- ScNb2Mn9 (#12): ML-r²SCAN ε″ (interband, 0.5 eV) 65
- Nb4GeB2As (#187): ML-r²SCAN ε″ (interband, 0.5 eV) 32
- Hf2Pt2Zn2InAl (#115): ML-r²SCAN ε″ (interband, 0.5 eV) 4.4
- ZrNi5 (#191): ML-r²SCAN ε″ (interband, 0.5 eV) 92